Estimated by a model fitted to DFT

{"compound": "Pm-3m TmAu(110) on Pm-3m FeNi3(111)", "method": "ML-predicted r2SCAN+rVV10", "work of separation [J/m^2]": 3.31}
{"compound": "Nb₅Si₃(101)/LaInO₃(110)", "method": "ML-predicted r2SCAN+rVV10", "remark": "this method failed a lab check: work of separation", "work of separation [J/m^2]": 2.74}
{"compound": "Cmc21 BaMgF4(010) on Fm-3m Li2Se(110)", "method": "ML-predicted r2SCAN+rVV10", "work of separation [J/m^2]": 0.88}
{"compound": "NiSb₂(010)/Ir(110)", "method": "ML-predicted r2SCAN+rVV10", "work of separation [J/m^2]": 3.44}
{"compound": "Zr₂Se(110)/Hf₃Ge₂(100)", "method": "ML-predicted r2SCAN+rVV10", "work of separation [J/m^2]": 3.46}
{"compound": "Ni₃Sn₄(001)/KAs(001)", "method": "ML-predicted r2SCAN+rVV10", "remark": "this method failed a lab check: work of separation", "work of separation [J/m^2]": 0.62}
{"compound": "NbAu₂(10-11)/Mo₅Si₃(110)", "method": "ML-predicted r2SCAN+rVV10", "work of separation [J/m^2]": 3.58}
{"compound": "PbSe(111)/hexagonal CdSe(0001)A", "method": "ML-predicted r2SCAN+rVV10", "work of separation [J/m^2]": 0.58}
{"compound": "Bi₄Se₃(0001)/V₆Si₅(110)", "method": "ML-predicted r2SCAN+rVV10", "work of separation [J/m^2]": 1.91}
{"compound": "Co₂Si(100)/CuTe(001)", "method": "ML-predicted r2SCAN+rVV10", "work of separation [J/m^2]": 2.14}
{"compound": "Im-3m Li(100) on R-3m RbHoO2(10-11)", "method": "ML-predicted r2SCAN+rVV10", "remark": "this method failed a lab check: work of separation", "work of separation [J/m^2]": 0.86}
{"compound": "Zn(10-10)/AlGaN₂(100) [wurtzite (11-20)]", "method": "ML-predicted r2SCAN+rVV10", "remark": "this method failed a lab check: work of separation", "work of separation [J/m^2]": 1.39}